Properties predicted by machine learning (not calculations)

ML-r2SCAN with HSE06 band edges gives a Si-site vacancy (VSi) in orthorhombic NaSiAsTe (space group Pca21, No. 29) (at the defect's most favorable μ limit) (remark: further charges may be stable) a formation energy with Fermi level in mid gap of 1.57 eV.
ML-r2SCAN gives amorphous W–Fe–P (36 at.% W, 22 at.% Fe and 42 at.% P) (remark: a learned potential made the glass; the modulus is about 15% above a fully relaxed glass's) a Young's modulus of 180 GPa.
ML-HSE06 predicts that Na4ZnU3N8 (space group P21) has a predicted band gap of 2.42 eV.
ML-r2SCAN+rVV10 with HSE06 band edges gives the Pb (111)/ML MoSi2N4 junction (remark: this method failed a lab check) an electron barrier of 0.11 eV.